Within ML-DFT (r2SCAN), the (110) surface of FeAlF6 (Fm-3m) is found to have an ionization energy of 9.57 eV.